ML-r²SCAN+rVV10 gives Sr2Si(100) (Pnma) on top of Sr3BiN(100) (Pm-3m) (remark: this method failed a lab check) a work of separation of 1.23 J/m^2.

ML-r²SCAN predicts that Nb3Ga in contact with a-ZrO2 (remark: a learned potential made the glass) has a rigid work of separation of 2.36 J/m^2.

ML-r²SCAN gives cubic CoInSe (P2_13, #198) a conduction-band effective mass of 2.29 mₑ.

ML-r²SCAN+U gives triclinic Mn2Cd2TeIrO12 (P-1, #2) an enthalpy of formation of -1.37 eV per atom.